Surrogate-model predictions

crystal  functional  remark  work of separation [J/m²]
Pd(111) deposited on TaC(001)  estimated r2SCAN+rVV10  this method has passed no lab check, and failed one on pairs that react  3.34
BN(111)A [F-43m]/SrSb2O6(11-20) [P-31m] junction  estimated r2SCAN+rVV10  -  2.75
CuAu(001) [P4/mmm]/PdGe(011) [Pnma] junction  estimated r2SCAN+rVV10  -  2.66
LaPd3(111) [Pm-3m]/LaMg2(111) [Fd-3m] junction  estimated r2SCAN+rVV10  -  2.56
Zr2Ni(101) [I4/mcm]/ZnSb(010) [Pbca] junction  estimated r2SCAN+rVV10  this method failed a lab check: work of separation  2.61
Tc(10-10) [P63/mmc]/Ru5Si3(010) [Pbam] junction  estimated r2SCAN+rVV10  -  4.68
Fm-3m InTe(100) on P-4m2 CdZnTe2(001) [zincblende (100)]  estimated r2SCAN+rVV10  this method failed a lab check: work of separation  0.5
Fm-3m TbTe(100) on Fm-3m HfN(100)  estimated r2SCAN+rVV10  -  1.18
MgAg(100) [Pm-3m]/ThGe(100) [Fm-3m] junction  estimated r2SCAN+rVV10  -  1.62
W(110) on W-ended W2B(001) (CuAl2 structure)  estimated r2SCAN+rVV10  this method has passed no lab check, and failed one on pairs that react  6.61
Os(0001) deposited on AlPO4(10−12)  estimated r2SCAN+rVV10  this method failed a lab check: a work of adhesion's change between two substrates  1.03
SrRuO3(010) [Pnma]/NbIr(101) [P4/mmm] junction  estimated r2SCAN+rVV10  -  4.33
Hf2Te(001) [C2/m]/VIr3(100) [Pm-3m] junction  estimated r2SCAN+rVV10  -  2.87
CuAl2(101) [I4/mcm]/CaH2(011) [Pnma] junction  estimated r2SCAN+rVV10  this method failed a lab check: work of separation  1.35
AlB2(0001) [P6/mmm]/TaN(100) [Fm-3m] junction  estimated r2SCAN+rVV10  -  3.38
Hf5Al3N(10-11) [P63/mcm]/RbErO2(10-14) [R-3m] junction  estimated r2SCAN+rVV10  this method failed a lab check: work of separation  1.58
P6/mmm MgB2(10-11) on F-43m AlSb(111)A  estimated r2SCAN+rVV10  this method failed a lab check: work of separation  1.32
Pm-3m NbIr3(111) on Fm-3m CoSi2(111)  estimated r2SCAN+rVV10  -  4.31
Ta2B(211) [I4/mcm]/Pt(111) [Fm-3m] junction  estimated r2SCAN+rVV10  -  5.75
Rh2P(110) [Fm-3m]/BaTe3(100) [P-421m] junction  estimated r2SCAN+rVV10  this method failed a lab check: work of separation  1.71
CdCl2(0001) [R-3m]/Sr4As2O(001) [I4/mmm] junction  estimated r2SCAN+rVV10  -  0.27
Ni3Sn4(001) [C2/m]/SrTiN2(001) [P4/nmm] junction  estimated r2SCAN+rVV10  this method failed a lab check: work of separation  0.9
Im-3m Nb(110) on P21/c Ca3WO6(010)  estimated r2SCAN+rVV10  this method failed a lab check: work of separation  2.28
Cs(110) [Im-3m]/TiW(100) [Fd-3m] [bcc (100)] junction  estimated r2SCAN+rVV10  -  0.68
P-3m1 SrZn2As2(0001) on P-3m1 BaMg2Bi2(0001)  estimated r2SCAN+rVV10  -  0.93
LuS(100) [Fm-3m]/YCuS2(100) [Pnma] junction  estimated r2SCAN+rVV10  this method failed a lab check: work of separation  0.96
HfTe5(010) [Cmcm]/ZrTe2(0001) [P-3m1] junction  estimated r2SCAN+rVV10  -  0.24
Co(110) [Fm-3m]/MgAg(110) [Pm-3m] junction  estimated r2SCAN+rVV10  -  2.57
SrTl(110) [Pm-3m]/RuGe(110) [P213] junction  estimated r2SCAN+rVV10  this method failed a lab check: work of separation  1.98
NdTe(100) [Fm-3m]/ThN(111) [Fm-3m] junction  estimated r2SCAN+rVV10  -  1.68
FePt(001) [P4/mmm]/ZnSnSb2(100) [I-42d] junction  estimated r2SCAN+rVV10  this method failed a lab check: work of separation  2.7
P42/mnm MoO2(100) on P6/mmm YB2(11-20)  estimated r2SCAN+rVV10  -  2.12